Note that the room-temperature ML-estimated highest phonon frequency ω_max of SrY2NiO5 is 756 cm⁻¹.

Note that the room-temperature ML-estimated highest phonon frequency ω_max of Gd3TaO7 (Cmcm) is 833 cm⁻¹.